| Crystal | Space group | Method | Result |
|---|---|---|---|
| Pbca PtS2(001) covered by Pm-3m RbMnF3(100) | - | ML-r²SCAN+rVV10 | d_min (film–substrate) 2.71 Å |
| Pa3BrO8 | C2/m | ML-r²SCAN+rVV10 | density of states effective mass for electrons 9.7 m_e |
| LiYO2 | P21/c | ML-DFT-r2SCAN | Debye temperature 500 K |
| Sc3Sb2Al | P4/mmm | ML-DFT-r2SCAN | elastic anisotropy index Aᵁ 0.97 |